compound	space group	case	theory	remark	result
tetragonal Hg2MoS4	P-42m, no. 111	point defect Hg_i	ML-HSE06	further charges may be stable	(+/0) level relative to the valence band maximum 1.05 eV
Cs3AcNb2O8	P-3m1	(0001) surface	ML-r2SCAN	-	VBM depth below vacuum 5.65 eV
rhombohedral Sr2NH	R-3m, no. 166	-	ML-r²SCAN and r²SCAN+rVV10	-	static dielectric constant 17.2
non-crystalline Si0.67Al0.13Ti0.12B0.08Ox	-	-	ML-r²SCAN+rVV10	a learned potential made the glass	density 2.36 g/cm3